the PtSi/3C-SiC(110) interface was studied in ML-r2SCAN with HSE06 band edges (remark: this method failed a lab check), where its electron barrier equals 0.6 eV.

Within ML-r2SCAN+rVV10, Sn$_{2}$Mg$_{2}$Sb$_{3}$P in C2 (temperature: 300) is found to have a mean lattice thermal conductivity with one isotope of each element at 300 K by the Boltzmann equation in r2SCAN of 7 W/(m K).

amorphous Er0.7Si0.3O1.65 on Si was studied in ML-r2SCAN with hybrid band edges (remark: a learned potential made the glass; this method failed a lab check; 4f levels left out), where its electron barrier equals 2.0 eV.

an Al(100) [Fm-3m]/Bi$_{12}$GeO$_{20}$(100) [I23] Schottky contact was studied in ML-r2SCAN+rVV10 with HSE06 band edges (remark: this method failed a lab check), where its electron barrier equals 0.5 eV.

Sn(100) [I4$_{1}$/amd] on a TiS$_{3}$(10-1) [P2$_{1}$/m] substrate was studied in ML-r2SCAN+rVV10 (remark: this method failed a lab check), where its work of separation equals 0.5 J/m².

The (310) surface of Li(NH3)I in Cmc21 was studied in ML-r2SCAN+rVV10, where its surface energy equals 0.2 J/m².

Within ML-r²SCAN, the (21-31) surface of ThCo5 in P6/mmm is found to have an adsorption energy of H by r2SCAN of -0.8 eV.

The (0001) surface of Cs3Bi5O9 in P31m was studied in ML-r²SCAN, where its surface energy equals 0.2 J/m².

Within ML-r2SCAN+rVV10 with HSE06 band edges, P6/mmm TaB2(10-12) on I41/amd HfSiO4(100) (remark: this method failed a lab check) is found to have an electron barrier of 2.4 eV.

Y$_{5}$LuCs$_{2}$Te$_{10}$ in C2/m was studied in ML-r²SCAN, where its mean lattice thermal conductivity with one isotope of each element at 300 K by the Boltzmann equation in r2SCAN equals 1.1 W/(m K).

Within ML-r²SCAN, Mo$_{3}$Nb$_{3}$Mg$_{4}$Si$_{2}$(0001) in P3m1 is found to have a surface energy of 0.8 J/m².

Within ML-HSE06, MgMo5W2Se10S4 in P3 is found to have an estimated band gap of 1.3 eV.

Sn$_{2}$FeCa in Cmcm was studied in ML-PBEsol+SOC, where its resistivity at 300 K equals 61 μΩ cm.

Zn$_{4}$Cu$_{3}$BiLa$_{2}$ in P-4m2 was studied in ML-r²SCAN, where its plasma frequency equals 3.9 eV.

Ag vacancy in SrYAgS3 in C2/m (in the growth that favours it most) was studied in ML-r2SCAN+rVV10 with HSE06 band edges (remark: further charges may be stable), where its formation energy with Fermi level in mid gap equals -0.1 eV.

Within ML-HSE06, the point defect P$_{\mathrm{S}}$ in ruthenium(IV) sulfide in Pa-3 (remark: further charges may be stable) is found to have a transition level above valence band (+1/0) of 0.4 eV.

Within ML-HSE06, Sb on Ag's site in MgAgAsO4 in Cmcm (remark: further charges may be stable) is found to have a transition level above valence band (+1/0) of 2.3 eV.

Within ML-r2SCAN+rVV10, BaGeZrS$_{4}$ in P2$_{1}$/m is found to have a hole mass of 0.9 m_e.

Within ML-r2SCAN with HSE06 band edges, Co on Li's site in NaLi3SiO4 in I41/a (remark: further charges may be stable) is found to have a transition level above valence band (0/-1) of 5.8 eV.

Within ML-r²SCAN, MgSr$_{5}$BaCO$_{9}$ in P4/ncc is found to have a hole mass of 2.8 m_e.

CuAl$_{2}$(211) [I4/mcm] on a TaC(100) [Fm-3m] substrate was studied in ML-r2SCAN+rVV10 (remark: this method failed a lab check), where its work of separation equals 1.9 J/m².

amorphous SiC:H (50 at.% Si, 36 at.% C and 14 at.% H, 2.512 g/cm3) was studied in ML-r2SCAN+rVV10 (remark: a learned potential made the glass), where its Young's modulus equals 195 GPa.

Fe$_{4}$Co$_{3}$(001) in I4/mmm was studied in ML-r²SCAN, where its adsorption energy of CO by r2SCAN equals -1.9 eV.

Within ML-r2SCAN+rVV10, PdRb$_{6}$Cs$_{2}$ in P-3m1 is found to have an energy of formation of 0.0 eV per atom.

The point defect N$_{\mathrm{O}}$ in yttrium aluminium garnet in Ia-3d (at the defect's most favorable μ limit) was studied in ML-r2SCAN with HSE06 band edges (remark: further charges may be stable), where its formation energy with Fermi level in mid gap equals 2.1 eV.

the Ni$_{2}$Si/GaP(110) interface was studied in ML-r²SCAN, where its interface energy equals 1.3 J/m².

Within ML-r²SCAN, the Mo$_{2}$N/GaP(001) interface is found to have an interface energy of 1.2 J/m².

AcKTeS in P2/c was studied in ML-HSE06, where its estimated band gap equals 2.7 eV.

Within ML-r²SCAN, NiV$_{2}$B$_{6}$(021) in Pbam is found to have a work function of 4.9 eV.

Within ML-r2SCAN+rVV10, amorphous Ba$_{15.4}$Ga$_{11.7}$Zn$_{9.2}$W$_{5.4}$O$_{58.3}$ (remark: a learned potential made the glass) is found to have a formation energy of -2.4 eV/atom.

Within ML-r²SCAN, SnAu$_{4}$Cu in Pmmm is found to have a plasma frequency of 7.0 eV.

SiPoSb$_{2}$TeSe$_{5}$(114) in I-4 was studied in ML-r2SCAN+rVV10, where its ionization potential equals 5.3 eV.